SrPd₂Cu (space group No. 166) / ML-DFT (r2SCAN) (remark: probably metallic, and in good metals electrons carry most of the heat) / minimal lattice thermal conductivity (k_min) 0.661 W m-1 K-1
Ba₄As₂S (space group No. 227) / ML-DFT (r2SCAN) / minimal lattice thermal conductivity (k_min) 0.239 W m-1 K-1
LaY₃S₆ (space group No. 11) / ML-DFT (r2SCAN) / minimal lattice thermal conductivity (k_min) 0.760 W m-1 K-1
Nb₃Ni₄Sn₂ (space group No. 164) / ML-DFT (r2SCAN) (remark: probably metallic, and in good metals electrons carry most of the heat) / minimal lattice thermal conductivity (k_min) 0.86 W m-1 K-1
BaZnTi2O6 (space group C2/c) / ML-DFT (r2SCAN) / minimal lattice thermal conductivity (k_min) 0.87 W m-1 K-1
Sc₄Si₅Al₂ (space group No. 10) / ML-DFT (r2SCAN) (remark: probably metallic, and in good metals electrons carry most of the heat) / minimal lattice thermal conductivity (k_min) 1.42 W m-1 K-1
MgVPtIr (space group No. 216) / ML-DFT (r2SCAN) (remark: probably metallic, and in good metals electrons carry most of the heat) / minimal lattice thermal conductivity (k_min) 0.817 W m-1 K-1
Ta₂RhCu (space group No. 99) / ML-DFT (r2SCAN) (remark: probably metallic, and in good metals electrons carry most of the heat) / minimal lattice thermal conductivity (k_min) 0.806 W m-1 K-1
Pt₃Ga₂Ag (space group No. 123) / ML-DFT (r2SCAN) (remark: probably metallic, and in good metals electrons carry most of the heat) / minimal lattice thermal conductivity (k_min) 0.697 W m-1 K-1
Y₄SiPSe₂ (space group No. 10) / ML-DFT (r2SCAN) (remark: probably metallic, and in good metals electrons carry most of the heat) / minimal lattice thermal conductivity (k_min) 0.812 W m-1 K-1
Cd₃Cr(PO₄)₄ (space group No. 6) / ML-r2SCAN+U / minimal lattice thermal conductivity (k_min) 1.03 W m-1 K-1
BaZn₆In₄P₂Se₁₀ (space group No. 8) / ML-r2SCAN+rVV10 / minimal lattice thermal conductivity (k_min) 0.540 W m-1 K-1